These calculated values have been blurred a little, so none is exact

approximate HSE predicts that the La-Al pair (La_{Zr}–Al_{Zr}) in monoclinic zirconia [P2_1/c, monoclinic] (remark: the host may rearrange around Al_Zr–La_Zr(0)) has a pairing energy (Al_{Zr}⁰ + La_{Zr}⁰ ⇌ (Al_{Zr}-La_{Zr})⁰, positive if bound) of 1.77 eV. approximate HSE predicts that Sr on La's site next to Y on La's site in hexagonal La2O3 [P-3m1] (remark: the host may rearrange around Sr_La–Y_La(+1)) has a pairing energy (Sr_{La}⁰ + Y_{La}⁺ ⇌ (Sr_{La}-Y_{La})⁺, positive if bound) of 0.44 eV. approximate r²SCAN predicts that Sn migration by the interstitial mechanism in MoS2 [P63/mmc] (bulk 2H, charge +2) (remark: r2SCAN's barrier changed by -0.30 eV from the smaller supercell to the larger, so it may not be converged in the cell's size) has a 2D migration barrier in the (0 0 1) plane of 1.52 eV. approximate HSE gives the Al-Al pair (Al_{Si}–Al_{Si}) in zircon (ZrSiO4) a pairing energy (Fermi level at the host's own trapped electron's level, positive if bound) of -0.23 eV. approximate HSE predicts that the Y-Ca pair (Y_{Al}–Ca_{Al}) in wurtzite aluminum nitride has a pairing energy (EF at the VBM, positive if bound) of 0.3 eV. approximate r²SCAN gives diffusion of interstitial Pt in zinc-blende ZnS (q=0) a 3D migration barrier of 1.37 eV. approximate HSE predicts that Mg on C's site next to Sn on C's site in C [Fd-3m] has a pairing energy (Mg_{C}⁺ + Sn_{C}⁰ ⇌ (Mg_{C}-Sn_{C})⁺, positive if bound) of 4.74 eV. approximate r²SCAN gives diffusion of interstitial F in fcc iridium a 3D migration barrier of 1.33 eV.